formula & space group & system & theory & remark & result \\
\hline
Al$_6$PaTeO$_{16}$ & R$\bar{3}$m & - & ML-r²SCAN+U & - & compression modulus 231 GPa \\
Bi$_{10}$O$_{24}$S$_3$ & C2 & - & ML-r2SCAN & - & formation energy -1.4 eV atom⁻¹ \\
Rh & - & dilute Ti solute & ML-r2SCAN & - & heat of solution ΔH$_{sol}$ from the pure element -2.7 eV \\
Ba6CaTb2O15 & C2/c & - & ML-r²SCAN+U & - & m$_h$ 4 m_e \\
Ni3Cu & Pnma & - & ML-r2SCAN & - & compression modulus 203 GPa \\
Be$_{17}$Y$_2$ & R$\bar{3}$m & (10$\bar{1}$0)-oriented surface & ML-r2SCAN & - & E$_{vac}$ − E$_F$ 3.8 eV \\
NiSO4 & P1 & - & ML-r²SCAN+U & - & predicted band gap 3.6 eV \\
K2TeO3 & P-3 & Sr on K's site, in the growth that favours it most & ML-r²SCAN with HSE06 band edges & further charges may be stable & defect formation enthalpy with the Fermi energy at midgap 0.1 eV \\
ZrZn$_2$/β-Ga$_2$O$_3$ (100) Schottky junction & - & - & ML-r²SCAN with HSE06 band edges & this method failed a lab check & electron Schottky barrier 0.1 eV \\
Cr$_2$MoGeO$_6$ & P$\bar{1}$ & - & ML-HSE06 & - & high-frequency dielectric constant ε$_∞$ 5.4 \\
CaMgPaSn2BO10 & Imm2 & - & ML-HSE06 & - & predicted band gap 4.6 eV \\
C$_4$H$_4$Mo$_2$N$_2$O$_6$ & Pbca & - & ML-r²SCAN+rVV10 & - & compression modulus 34 GPa \\
amorphous Si78Nb15Mg7 oxide & - & - & ML-r²SCAN+rVV10 & a learned potential made the glass & elastic modulus (E) 63 GPa \\
amorphous W28Ta20Te52 & - & - & ML-r²SCAN with HSE06's shift & a learned potential made the glass; this method failed a lab check & predicted Tauc band gap 1.6 eV \\
glassy Hf$_{0.72}$Si$_{0.2}$Al$_{0.08}$O$_{0.96}$N$_{0.67}$ & - & - & ML-r2SCAN & a learned potential made the glass & total dielectric constant (electronic + ionic) 19 \\
amorphous Sb26Ga18Te45Si11 & - & - & ML-r²SCAN+D3 & a learned potential made the glass & predicted energy gap excluding band tails 1.2 eV \\